Provenance: each value below was estimated by a machine-learned model emulating the named method, and none was calculated or measured. Some random noise has been added.

When W(110) on rock salt-type MgO(110) with a sheet density of 6.7e14 Cl atoms per cm² where the two meet (remark: not checked against measurements) is treated with estimated DFT-r2SCAN, the work of adhesion (energy per area to part the interface into relaxed surfaces, leaving the impurity where the energy is lower) is about 0.04 J/m^2.
Estimated relaxed work of separation for the Ag(001)/rock salt-type TiN(110) stack with 4.0 O atoms per square nanometre between the layers (remark: not checked against measurements) (estimated DFT-r2SCAN): 0.76 J/m^2.
Density functional theory with estimated r²SCAN+rVV10 puts the work of adhesion (energy per area to part the interface into relaxed surfaces, leaving the impurity where the energy is lower) for a layer of Fe(110) on a substrate of fluorite-type SrF2(111) with a sheet density of 3.5e14 C atoms per cm² sandwiched between them (remark: this method failed a lab check: a work of adhesion's change between two substrates) at about 0.4 J/m^2.
According to estimated r²SCAN+rVV10, the film-substrate work of separation (including relaxation, with the impurity remaining on the surface where it is more stable) for molybdenum disilicide-type WSi2(110) covered first with 1.58 ML of P and then with Pb(001) (remark: this method has passed no lab check, and failed one on pairs that react) equals 0.7 J/m^2.
For reference, the estimated DFT-r2SCAN work of separation (relaxed separated slabs minus the joined interface, per unit area, with the impurity on its preferred side) for In2O3(110) (bixbyite type) covered first with a sheet density of 2.1e14 Cl atoms per cm² and then with AgMg(110) (remark: not checked against measurements) is 1.4 J/m^2.
Our estimated DFT-r2SCAN estimate of the relaxed separation work (lower of the values for leaving the impurity on the film or on the substrate) for the Ag(111)/W5Si3-type Mo5Si3(101) interface with H impurities at 9.6e14 cm⁻² (remark: not checked against measurements) is 1.27 J/m^2.
